crystal, space group, system, method, ionization energy [eV]
BaBiO6Ru, P312, (0001)-oriented surface, ML-r2SCAN+rVV10, 3.9